## a-Si0.57Mg0.37B0.06O0.94N0.44
ML-r2SCAN+rVV10 results
remark: a learned potential made the glass
density: 2.8 g/cc

## NaMgPt6Au2B2 (P6/mmm), (21-31) surface plane
ML-r²SCAN results
work function Φ: 4.8 eV

## Y6CN2 (P42/mnm), (110) surface
ML-r²SCAN results
E_surf: 1.1 J/m^2

## ordered Ra3Sr4As4I1.5Br0.5 (P-1)
ML-r2SCAN+rVV10 results
shear modulus G: 18 GPa

## Mo4AlC2Se (P-6m2)
ML-r²SCAN results
shear modulus G: 103 GPa

## Ni2ZrGe (Cmcm), neutral Ge vacancy, Ge-rich
ML-r²SCAN results
energy of formation: 3.0 eV

## BaCaCdBiSb (P-4)
ML-r2SCAN+rVV10 results
predicted energy gap: 0.6 eV

## PAl (Cmmm), (010) surface, from the bulk band edges
ML-HSE results
VBM depth below vacuum: 5.9 eV

## amorphous Al67Mg18Ag15 oxide
ML-r2SCAN+rVV10 results
remark: a learned potential made the glass
density: 3.6 g/cc

## CaGe2 (P-3m1), (01-11) surface plane
an ML model of the study of adsorption in HSE06+D4 (starting from r2SCAN's structures) results
hydrogen adsorption energy E_ads at the HSE06-D4 level: -0.4 eV

## Hf4Sc3GeMo2N4 (R-3m), (10-14) surface plane
ML-r²SCAN results
work function Φ: 3.3 eV

## Lu3Hf on amorphous Al2O3
ML-r²SCAN results
remark: a learned potential made the glass; this method failed a lab check
effective work function: 3.4 eV

## La15TeO16Se3S8Cl (Pm)
ML-r²SCAN results
enthalpy of formation: -3.0 eV/atom

## As15Sb32Te46Se7 glass
ML-r2SCAN+rVV10 results
remark: a learned potential made the glass
formation energy relative to the pure elements: 0.0 eV/atom

## HfNbO3N (P21)
ML-HSE06 with spin-orbit coupling where it matters, over all directions results
m_e*: 1.7 m0

## LaYCu2O2Te2 (P4mm)
ML-r²SCAN results
m_e*: 1.3 m0

## Si0.8125Ge0.125Sn0.0625/Si0.125Ge0.875 heterostructure on a (001) Si0.375Ge0.625 substrate
ML-HSE06 + SOC results
remark: this method failed a lab check
valence band offset E_v(Si0.8125Ge0.125Sn0.0625) − E_v(Si0.125Ge0.875): -0.5 eV

## Y2NiSiO6 (Ccce)
ML-HSE results
predicted energy gap: 4.6 eV

## NaCl·2H2O (P2_1/c)
ML-r²SCAN results
bulk modulus B_0: 20 GPa

## ordered In0.5Al0.5Sb (I-42d), H at an interstitial site (H_i), in the growth limit that most favours this defect
ML-r2SCAN+rVV10 with HSE06 band edges results
remark: further charges may be stable
E_form (E_F at midgap): 1.8 eV

## Ca(001) on CeO2(110) (fluorite structure)
ML-r2SCAN+rVV10 with HSE06 band edges results
n-SBH: 0.6 eV

## LaRhIrGa2 (I-4m2)
ML-r²SCAN results
bulk modulus B_0: 122 GPa

## NiGd7S6 (R-3)
ML-r²SCAN results
bulk modulus B_0: 85 GPa

## MnGaSe3 (P4/mnc)
ML-r²SCAN results
enthalpy of formation: -0.7 eV/atom

## Ge40Te23Se32S5 glass
ML-r2SCAN with HSE06's shift results
remark: a learned potential made the glass; this method failed a lab check
predicted Tauc gap: 0.8 eV

## Na2SnSe3O12 (P2/m)
ML-r²SCAN results
effective mass of holes: 6 m0

## NaCuGa2O4 (P-6m2), neutral Cu vacancy defect (v_Cu), Cu-rich conditions
ML-r²SCAN results
energy of formation: 0.8 eV

## La2ZnO4 (C2/m)
ML-r²SCAN results
effective mass of holes: 2.8 m0

## PtSe2(0001) [P-3m1]/RuAl(110) [Pm-3m], lattice match 3
ML-r2SCAN+rVV10 results
remark: this method failed a lab check
work of separation W_sep: 1.7 J/m^2

## LuV31C31H (C2/m), (100) surface plane
ML-GGA-PBEsol results
work function Φ: 4.1 eV

## Ta2Si3As (Pmma)
ML-r²SCAN results
enthalpy of formation: -0.4 eV/atom

## 69.3CaO·21.6B2O3·9.2La2O3 glass
ML-r²SCAN results
remark: a learned potential made the glass
low-frequency dielectric constant: 13